# Predictions of a model fitted to DFT

Calculations on Au6ScSi (space group P4/mmm, no. 123) with ML-r²SCAN yield an elastic modulus c66 of 18.2 GPa.
With ML-r²SCAN, we obtain for Sr2Mn3IrSn4 intermetallic (space group P-4m2, no. 115) an elastic modulus c66 of 28.7 GPa.
Calculations on Y2BiSb (yttrium bismuth antimonide) (space group P4/mmm, no. 123) with ML-r²SCAN yield an elastic modulus c66 of 44.3 GPa.
Calculations on Ti4Au3 intermetallic (space group I4/mmm, no. 139) with ML-r²SCAN yield an elastic modulus c66 of 75.1 GPa.